These calculated values have been blurred a little, so none is exact

o-hafnium oxide (Pca21, No. 29), O_i–O_i complex by approximate DFT-HSE06 (remark: O_i–O_i(-4) may not be converged) -> binding energy of the complex ((O_i–O_i)′′′′ formed from O_i′′ + O_i′′, > 0 is attractive) 0.52 eV
silicon (Si), C_i–Bi_Si complex by approximate DFT-HSE06 -> binding energy of the complex (EF at midgap, > 0 is attractive) 0.27 eV